Estimated by a model fitted to DFT

Compound	Space group	Case	Functional	Remark	Result
diamond cubic Si	-	interstitial Co neighboring interstitial Cl	ML-predicted HSE06 hybrid DFT	shallow levels aren't counted	(2+/+) defect level above the top of the valence band 0.57 eV
β-Ga2O3	C2/m	interstitial Cu neighboring substitutional Zn on the Ga site	ML-predicted HSE06 hybrid DFT	shallow levels aren't counted	(+/0) defect level above the top of the valence band 2.4 eV
cubic Y2O3	Ia-3	substitutional Ta on the Y site neighboring substitutional C on the O site	ML-HSE06 hybrid DFT	shallow levels aren't counted	(−/2−) defect level above the top of the valence band 5.53 eV
baddeleyite-type HfO2	-	substitutional Ta on the Hf site neighboring substitutional Be on the Hf site	estimated HSE06 hybrid DFT	shallow levels aren't counted	(2−/3−) defect level above the top of the valence band 5.54 eV
HfZrO4	Pc	La on Zr's site next to interstitial Cr, an ordered alloy	estimated HSE06 hybrid DFT	shallow levels aren't counted	(3+/2+) defect level above the top of the valence band 1.38 eV
α-Al2O3	-	interstitial Cr neighboring interstitial Cl	ML-HSE06 hybrid DFT	shallow levels aren't counted	(4+/3+) defect level above the top of the valence band 1.09 eV
h-BN	-	interstitial C neighboring substitutional Si on the B site	surrogate HSE06 hybrid DFT	shallow levels aren't counted	(+/0) defect level above the top of the valence band 2.52 eV
4H-SiC	-	interstitial F neighboring substitutional Ti on the C site	ML-estimated HSE06 hybrid DFT	shallow levels aren't counted	(3+/2+) defect level above the top of the valence band 0.37 eV
hafnon (HfSiO4)	-	substitutional P on the Hf site neighboring substitutional C on the O site	ML-estimated HSE06 hybrid DFT	shallow levels aren't counted	(7+/5+) defect level above the top of the valence band 1.02 eV
w-AlN	-	substitutional Ti on the Al site neighboring substitutional Mn on the Al site	ML-HSE06 hybrid DFT	shallow levels aren't counted	(−/2−) defect level above the top of the valence band 5.53 eV
alpha-quartz SiO2	P3221	C on Si's site next to interstitial Fe	ML-estimated HSE06 hybrid DFT	shallow levels aren't counted	(−/2−) defect level above the top of the valence band 7.32 eV
wurtzite GaN	P6_3mc	interstitial O neighboring substitutional C on the Ga site	estimated HSE06 hybrid DFT	shallow levels aren't counted	(3+/2+) defect level above the top of the valence band 0.11 eV
2H-WS2	-	substitutional Ti on the W site neighboring substitutional Ga on the S site	surrogate HSE06 hybrid DFT	shallow levels aren't counted	(−/2−) defect level above the top of the valence band 1.47 eV
2H-MoS2	P6_3/mmc	substitutional W on the Mo site neighboring substitutional Ga on the Mo site	ML-predicted HSE06 hybrid DFT	shallow levels aren't counted	(2−/3−) defect level above the top of the valence band 1.14 eV
periclase (MgO)	-	substitutional La on the Mg site neighboring substitutional Hf on the Mg site	ML-estimated HSE06 hybrid DFT	shallow levels aren't counted	(2+/+) defect level above the top of the valence band 5.13 eV
monoclinic ZrO2	-	interstitial K neighboring substitutional Ti on the Zr site	ML-predicted HSE06 hybrid DFT	shallow levels aren't counted	(2+/+) defect level above the top of the valence band 0.32 eV